Neural-network predictions for real and hypothetical materials

We ran ML-DFT (r2SCAN) on CuCeOS [P4/nmm] (temperature: 300) and found that its mean κ_lat at 300 K with no phonon–isotope scattering (r2SCAN phonon BTE) is 2.21 W/mK.